Surrogate-model predictions

According to ML-estimated HSE06, the 1NN complex of the Fe-on-Zn substitution with the Hf_Ga substitutional defect in crystalline InGaZnO4, with Ga and Zn ordered in rows (remark: shallow levels aren't counted) has a transition level below conduction band (+2/+1) of 1.21 eV.

According to surrogate HSE06, one Cr atom in an interstitial position and the Na_Ti substitutional defect side by side in antiferrodistortive SrTiO3 (remark: shallow levels aren't counted) has a ε(+3/+2) measured down from the conduction band edge of 3.03 eV.